# Learned estimates of DFT results (not first-principles results)

ZnScInS3 in Cmcm, no. 63 | ML-r²SCAN+rVV10 | hole mass: 0.7 m₀
Li2EuInRhI2Cl8 in P1, no. 1 | ML-r²SCAN+rVV10 | hole mass: 27 m₀
Pa2PoO7 in R-3m, no. 166 | ML-DFT-r2SCAN | hole mass: 1.5 m₀
ZnBeO2 in Pna2_1, no. 33 | ML-DFT-r2SCAN | hole mass: 2.0 m₀
MgSiS3 in P2_1/c, no. 14 | ML-r²SCAN+rVV10 | hole mass: 2.3 m₀
PtCrSbO6 in P4_2nm, no. 102 | ML-r²SCAN+U | hole mass: 8 m₀
K2YInBr6 in R3, no. 146 | ML-r²SCAN+rVV10 | hole mass: 2.0 m₀
Cs5BiHfO3 in P21/m | ML-r²SCAN+rVV10 | hole mass: 1.7 m₀
C7H8AgBrO3 in P-1 | ML-r²SCAN+rVV10 | hole mass: 5 m₀
ZnTa2N4 in Pmn2_1, no. 31 | ML-DFT-r2SCAN | hole mass: 0.9 m₀
AgScCaSe3 in Pnma, no. 62 | ML-r²SCAN+rVV10 | hole mass: 0.6 m₀
Sc3BSe6 in P31m | ML-r²SCAN+rVV10 | hole mass: 0.7 m₀
C10Zn10Cl2N2O4 in P2_1/c, no. 14 | ML-r²SCAN+rVV10 | hole mass: 1.5 m₀
LiCa3RuO6 in R-3c, no. 167 | ML-r²SCAN+U | hole mass: 6 m₀
S8H18I4Si2 in P-1, no. 2 | ML-r²SCAN+rVV10 | hole mass: 3 m₀
KTl2InBr6 in R-3 | ML-r²SCAN+rVV10 | hole mass: 2.6 m₀